Estimates for ideal, clean interfaces

crystal & functional & remark & work of separation [J/m²] \\
\hline
ZrN(100) [Fm3̄m]/Pd₃B(001) [Pnma] interface & surrogate r²SCAN+rVV10 & - & 2.61 \\
Pt(111) on LiGaO2(100) (β-NaFeO2 structure) & surrogate r²SCAN+rVV10 & this method failed a lab check: a work of adhesion's change between two substrates & 2 \\
Pm-3m Sc3InN(111) on P4/mmm NbIr(101) & surrogate r²SCAN+rVV10 & - & 3.63 \\
P6/mmm AlB2(0001) on P6/mmm FeSn(10-10) & surrogate r²SCAN+rVV10 & - & 2.57 \\
Fm-3m HoTe(100) on P4/mmm FePt(001) & surrogate r²SCAN+rVV10 & - & 2.46 \\
ThIr₅(101̄0) [P6/mmm]/Au(111) [Fm3̄m] interface & surrogate r²SCAN+rVV10 & - & 3.16 \\
C(110) [Fd3̄m]/PbS(100) [Fm3̄m] interface & surrogate r²SCAN+rVV10 & - & 1.44 \\
Cu₃Al(001) [Pmmn]/TiAl(001) [P4/mmm] interface & surrogate r²SCAN+rVV10 & - & 3.83 \\
Fm-3m TbAs(100) on I-42d CdSnAs2(100) & surrogate r²SCAN+rVV10 & this method failed a lab check: work of separation & 0.52 \\
Pm-3m ScRh3(110) on P63mc MoN(10-10) & surrogate r²SCAN+rVV10 & - & 3.74 \\
Al(111) [Fm3̄m]/Rb₂P₃(111) [Fmmm] interface & surrogate r²SCAN+rVV10 & this method failed a lab check: work of separation & 0.59 \\
R32 Ni3Se2(10-11) on I41/amd Sn(110) & surrogate r²SCAN+rVV10 & - & 1.16 \\
NiCl₂(0001) [R3̄m]/Sr₂NBr(0001) [R3̄m] interface & surrogate r²SCAN+rVV10 & - & 0.18 \\
Cmce KO(110) on C2/c GdNbO4(110) & surrogate r²SCAN+rVV10 & - & 1.43 \\
Cu₃Au(100) [Pm3̄m]/UO₃(100) [Pm3̄m] interface & surrogate r²SCAN+rVV10 & this method failed a lab check: work of separation & 1.45 \\
Pm-3m ScRh3(111) on Fd-3m ZrMo2(111) & surrogate r²SCAN+rVV10 & - & 5.11 \\
Fd-3m HfW2(100) on R-3 SbI3(0001) & surrogate r²SCAN+rVV10 & this method failed a lab check: work of separation & 1.79 \\
ZrAl₃(101) [I4/mmm]/InS(010) [Pnnm] interface & surrogate r²SCAN+rVV10 & this method failed a lab check: work of separation & 2.09 \\
LaS(100) [Fm3̄m]/PbO(100) [Pbcm] interface & surrogate r²SCAN+rVV10 & this method failed a lab check: work of separation & 0.52 \\
TiW(110) [Fd3̄m] [bcc (110)]/AuSn₄(010) [Ccce] interface & surrogate r²SCAN+rVV10 & - & 2.89 \\
Ti₅Si₃(101̄0) [P6₃/mcm]/InGaAs₂(100) [P4̄m2] [zincblende (110)] interface & surrogate r²SCAN+rVV10 & this method failed a lab check: work of separation & 2.49 \\
WC(112̄0) [P6̄m2]/BaPdS₂(010) [Cmcm] interface & surrogate r²SCAN+rVV10 & this method failed a lab check: work of separation & 1.38 \\
I4/m Nb5Te4(100) on I4/mmm Ca4Bi2O(001) & surrogate r²SCAN+rVV10 & this method failed a lab check: work of separation & 0.24 \\
Pnnm CuSe2(010) on I4/m Nb5Te4(110) & surrogate r²SCAN+rVV10 & - & 0.67 \\
Ti₅Se₄(100) [I4/m]/SiSe₂(110) [Ibam] interface & surrogate r²SCAN+rVV10 & this method failed a lab check: work of separation & 0.31 \\
Hf₅Al₃N(101̄0) [P6₃/mcm]/SrGd₂O₄(001) [Pnma] interface & surrogate r²SCAN+rVV10 & this method failed a lab check: work of separation & 1.75 \\
VIr₃(110) [Pm3̄m]/CrSi₂(101̄0) [P6₂22] interface & surrogate r²SCAN+rVV10 & this method failed a lab check: work of separation & 5.19 \\
Ta₃B₂(100) [P4/mbm]/YPtSb(110) [F4̄3m] interface & surrogate r²SCAN+rVV10 & this method failed a lab check: work of separation & 2.84 \\
Ru(0001) [P6₃/mmc]/Cu₂GeSe₃(010) [Cc] interface & surrogate r²SCAN+rVV10 & this method failed a lab check: work of separation & 2.25 \\
CuS(0001) [P6₃/mmc]/NaH(100) [Fm3̄m] interface & surrogate r²SCAN+rVV10 & this method failed a lab check: work of separation & 0.87 \\
V₃Sb(110) [Pm3̄n]/BaSnO₃(110) [Pm3̄m] interface & surrogate r²SCAN+rVV10 & this method failed a lab check: work of separation & 3.95 \\
SrS(100) [Fm3̄m]/GeTe(110) [Fm3̄m] interface & surrogate r²SCAN+rVV10 & - & 0.39 \\